Within ML-r2SCAN+U, EuIn3Fe4O12 in Im-3 is found to have a predicted least direct gap slope with log volume of -0.6 eV.
Y2RhScO6 in P21/c was studied in ML-r2SCAN+U, where its predicted least direct gap slope with log volume equals -2.7 eV.
orthorhombic CH₃KN₂O in P2₁2₁2₁, no. 19 was studied in ML-r2SCAN+rVV10, where its predicted least direct gap slope with log volume equals -3.6 eV.
monoclinic Pa₈TiS₁₇ in C2/m, no. 12 was studied in ML-r2SCAN+rVV10, where its predicted least direct gap slope with log volume equals 0.8 eV.
Within ML-r2SCAN+rVV10, AgScGeS4 in I-4 is found to have a predicted least direct gap slope with log volume of 0.7 eV.
Within ML-r2SCAN, AgMg2GaS4 in I-42m is found to have a predicted least direct gap slope with log volume of -4.1 eV.
orthorhombic BaNd₃Sr₂O₈ in Amm2, no. 38 was studied in ML-r2SCAN+U (remark: 4f levels left out), where its predicted least direct gap slope with log volume equals 0.3 eV.
orthorhombic Ti₂O₂(AsO₄) in P2₁2₁2₁, no. 19 was studied in ML-r2SCAN+U, where its predicted least direct gap slope with log volume equals 0.6 eV.
orthorhombic BaGa₄O₇ in Pmn2₁, no. 31 was studied in ML-r2SCAN, where its predicted least direct gap slope with log volume equals -0.6 eV.
monoclinic In₂TaO₅ in C2/c, no. 15 was studied in ML-r2SCAN, where its predicted least direct gap slope with log volume equals -2.1 eV.
Within ML-r2SCAN+U, hexagonal KCo(HBeO₂)₃ in P6₃22, no. 182 is found to have a predicted least direct gap slope with log volume of 0.2 eV.
Within ML-r2SCAN, tetragonal MgTiCu₂S₄ in I4mm, no. 107 is found to have a predicted least direct gap slope with log volume of -0.4 eV.
Within ML-r2SCAN, Ba2TaN3 in C2/c is found to have a predicted least direct gap slope with log volume of 0.0 eV.
monoclinic Rb₃NaV₂O₇ in C2/m, no. 12 was studied in ML-r2SCAN, where its predicted least direct gap slope with log volume equals -0.4 eV.
triclinic SrAl₂SeS₃ in P1, no. 1 was studied in ML-r2SCAN, where its predicted least direct gap slope with log volume equals 1.0 eV.
Within ML-r2SCAN, trigonal La₃Ga₅HfO₁₄ in P321, no. 150 is found to have a predicted least direct gap slope with log volume of -4.9 eV.
Within ML-r2SCAN+rVV10, triclinic C₂₀H₂₂Br₄O₆ in P1̄, no. 2 is found to have a predicted least direct gap slope with log volume of 0.8 eV.
Within ML-r2SCAN+U+rVV10, trigonal Pa₂FeO₆ in P3̄m1, no. 164 is found to have a predicted least direct gap slope with log volume of 2.0 eV.
Within ML-r2SCAN+U, monoclinic KCa(HCO₂)₃ in C2/c, no. 15 is found to have a predicted least direct gap slope with log volume of 1.6 eV.
Within ML-r2SCAN, hexagonal ordered K₂.₄Rb₁.₆SnO₄ in P6₃mc, no. 186 is found to have a predicted least direct gap slope with log volume of -2.2 eV.
monoclinic Sc₈RuSi₇O₂₈ in Cm, no. 8 was studied in ML-r2SCAN, where its predicted least direct gap slope with log volume equals -0.4 eV.
Ca2ZnN2 in I4/mmm was studied in ML-r2SCAN, where its predicted least direct gap slope with log volume equals 0.7 eV.
Within ML-r2SCAN, RbPrHAs3O10 in P-1 (remark: 4f levels left out) is found to have a predicted least direct gap slope with log volume of -1.8 eV.
monoclinic ordered Cs₀.₅K₀.₅In₃WNO₉ in P2₁/m, no. 11 was studied in ML-r2SCAN, where its predicted least direct gap slope with log volume equals -1.0 eV.
monoclinic NaSnBiSe₃ in C2/c, no. 15 was studied in ML-r2SCAN, where its predicted least direct gap slope with log volume equals 2.7 eV.
Within ML-r2SCAN, Rb2Sr2(CO3)3 in I213 is found to have a predicted least direct gap slope with log volume of -4.2 eV.
Within ML-r2SCAN, orthorhombic ZrTaPt₂Sn₂ in Pmn2₁, no. 31 is found to have a predicted least direct gap slope with log volume of -0.3 eV.
Mg2FeGaO5 in Ima2 was studied in ML-r2SCAN+U, where its predicted least direct gap slope with log volume equals 0.8 eV.
hexagonal Ca₅V₃O₁₃ in P6₃/m, no. 176 was studied in ML-r2SCAN, where its predicted least direct gap slope with log volume equals -0.1 eV.
Within ML-r2SCAN+rVV10, ZnGaSb2P2F24 in P-1 is found to have a predicted least direct gap slope with log volume of 0.3 eV.
bixbyite dysprosium oxide was studied in ML-r2SCAN (remark: 4f levels left out), where its predicted least direct gap slope with log volume equals -3.7 eV.